Update: GaAs0.41P0.59 ML-estimated band gap energy is 2.2 electron-volts.

The ML-estimated atomic volume of Re₀.₉Ag₀.₁ is usually quoted as 15.02 Å^3.